Machine-learning estimates, not calculations

With estimated r²SCAN+rVV10, we obtain for tetragonal Hf5Te4(110) on body-centered tetragonal In(110) a work of separation of 0.98 J/m².

Calculations on hexagonal Ru7B3(10-10) on cubic Ar(100) with estimated r²SCAN+rVV10 (remark: this method failed a lab check: work of separation) yield a work of separation of 0.21 J/m².

Calculations on tetragonal Ta2Se(001) on chalcopyrite MgGeAs2(110) with estimated r²SCAN+rVV10 (remark: this method failed a lab check: work of separation) yield a work of separation of 0.32 J/m².

With estimated r²SCAN+rVV10, we obtain for Au(111) on Li3PO4(010) (lithiophosphate structure) (remark: this method failed a lab check: a work of adhesion's change between two substrates) a work of separation of 0.55 J/m².